Surrogate-model predictions for known or invented materials (not calculations)

Calculations on the CsCeMnTe₃ (110) surface in #63 with ML-r2SCAN+rVV10 yield a surface energy γ of 0.40 J/m^2.